Estimates, from a fitted model

For each compound: ML-estimated E_g [electron volts]; ML-estimated Debye temperature [K]; ML-estimated thermal conductivity [W/(m K)]; ML-estimated highest phonon frequency [cm⁻¹]
Sb2Cd4Br3: 1.87 147 0.74 186
Ag2WCl6: 1.80 144 1.0 347
TiCoSb0.99As0.01: 0.97 417 21 266
Ge0.19Sn0.81S: 1.28 223 0.9 312
RuSe0.08S1.92: 1.36 534 15 454
Sn0.78In0.22S (Pnma): 1.28 219 0.9 294
PTe2.55Se0.45: 1.01 137 1.2 375
Y2Ti6Zn3N12: 1.62 616 3.8 746
GeAl2SnSe6: 1.81 206 1.0 424
As0.5MnSb1.5Se4: 0.79 172 1.1 260
MoSe1.89Te0.11: 1.44 255 19 358
Ga0.24As1.76Se0.003: 0.97 271 2.9 283
Cd0.9Mn0.1BiBrO2: 2.63 196 1.1 517
In1.8Cu0.2Se2.5: 1.26 183 1.5 236
Na1.84Li0.16MoO4: 4.50 398 2.5 902
CI0.8Br0.2: 1.99 151 1.7 1438